Surrogate-model predictions

## R-3c Ni3C(01-12)/R-3m Bi2GeTe4(0001) junction
surrogate r²SCAN+rVV10 results
remark: this method failed a lab check: work of separation
ideal work of separation (W_sep): 1.7 J/m2

## Al3Sc(111) on HfGeO4(001) (scheelite structure)
surrogate r²SCAN+rVV10 results
remark: this method failed a lab check: a work of adhesion's change between two substrates
separation work: 1.5 J/m2

## Pnnm NiSb2(010) on P63mc AlN(11-20)
surrogate r²SCAN+rVV10 results
remark: this method failed a lab check: work of separation
ideal work of separation (W_sep): 1.1 J/m2

## P63/mmc WS2(0001)/I-42d CaGeN2(001) junction
surrogate r²SCAN+rVV10 results
ideal work of separation (W_sep): 0.5 J/m2

## R-3m Ba2NF(01-12)/I4/mcm TlInSe2(100) junction
surrogate r²SCAN+rVV10 results
ideal work of separation (W_sep): 0.4 J/m2

## I4/mmm Ca4Bi2O(001)/Cmc21 K2S3(010) junction
surrogate r²SCAN+rVV10 results
ideal work of separation (W_sep): 0.5 J/m2

## Pm-3m BaNbO3(111)/Imma BaAg2(011) junction
surrogate r²SCAN+rVV10 results
ideal work of separation (W_sep): 1.3 J/m2

## I41/amd Zr9S2(001)/I4/mcm Mo5Si3(100) junction
surrogate r²SCAN+rVV10 results
ideal work of separation (W_sep): 4.1 J/m2

## Sr(001)/olivine-type BeAl2O4(100) interface
surrogate r²SCAN+rVV10 results
remark: this method failed a lab check: a work of adhesion's change between two substrates
separation work: 2.1 J/m2

## Fm-3m LaSb(100)/Fm-3m GdSb(100) junction
surrogate r²SCAN+rVV10 results
ideal work of separation (W_sep): 1.3 J/m2

## Pnma TiSi(001)/I4/mcm CuAl2(110) junction
surrogate r²SCAN+rVV10 results
ideal work of separation (W_sep): 2.4 J/m2

## Pnma IrGe(011)/P-6m2 ZrTe(10-10) junction
surrogate r²SCAN+rVV10 results
ideal work of separation (W_sep): 0.8 J/m2

## Ta(110)/TaN(001) (rock salt type) interface
surrogate r²SCAN+rVV10 results
remark: this method has passed no lab check, and failed one on pairs that react
separation work: 3.5 J/m2

## Fm-3m DyH2(111) on P63/mmc Mg(10-11)
surrogate r²SCAN+rVV10 results
ideal work of separation (W_sep): 1.1 J/m2

## Re(0001)/rock salt-type KCl(110) interface
surrogate r²SCAN+rVV10 results
remark: this method failed a lab check: a work of adhesion's change between two substrates
separation work: 0.5 J/m2

## Na(110)/rutile-type RuO2(100) interface
surrogate r²SCAN+rVV10 results
remark: this method has passed no lab check, and failed one on pairs that react
separation work: 2 J/m2